Surrogate-model predictions

{"compound": "TaSi2(10-10) on top of Er(0001)", "method": "ML-predicted r2SCAN+rVV10", "work of separation [J/m²]": 3.57}
{"compound": "Bi2Te3(0001) on top of GeSe(001)", "method": "ML-predicted r2SCAN+rVV10", "work of separation [J/m²]": 0.23}
{"compound": "NaTaO3(120) (orthorhombic perovskite structure)/Ba(110) interface", "method": "ML-predicted r2SCAN+rVV10", "remark": "this method failed a lab check: a work of adhesion's change between two substrates", "work of separation [J/m²]": 1.08}
{"compound": "NiB(111) on top of Pt(111)", "method": "ML-predicted r2SCAN+rVV10", "work of separation [J/m²]": 4.06}
{"compound": "Nb3Se4(10-10) on top of ScAlO3(001)", "method": "ML-predicted r2SCAN+rVV10", "remark": "this method failed a lab check: work of separation", "work of separation [J/m²]": 1.37}
{"compound": "TiAl(101) on V-ended V3Si(001) (A15 structure)", "method": "ML-predicted r2SCAN+rVV10", "remark": "this method has passed no lab check, and failed one on pairs that react", "work of separation [J/m²]": 3.82}
{"compound": "DyH2(111) on top of Rh(110)", "method": "ML-predicted r2SCAN+rVV10", "work of separation [J/m²]": 3.36}
{"compound": "B-terminated ReB2(0001) (rhenium diboride structure)/Pd(001) interface", "method": "ML-predicted r2SCAN+rVV10", "remark": "this method has passed no lab check, and failed one on pairs that react", "work of separation [J/m²]": 3.44}
{"compound": "TiN(100) on top of Sr2In2O5(100)", "method": "ML-predicted r2SCAN+rVV10", "remark": "this method failed a lab check: work of separation", "work of separation [J/m²]": 2.09}
{"compound": "BaSnO3(100) on top of IrP3(100)", "method": "ML-predicted r2SCAN+rVV10", "work of separation [J/m²]": 1.43}
{"compound": "C2/m Sr2Ru3O10(10-1) on Fm-3m BaO(100)", "method": "ML-predicted r2SCAN+rVV10", "remark": "this method failed a lab check: work of separation", "work of separation [J/m²]": 0.94}
{"compound": "ScPt3(100) on top of KSnAs(10-10)", "method": "ML-predicted r2SCAN+rVV10", "remark": "this method failed a lab check: work of separation", "work of separation [J/m²]": 1.87}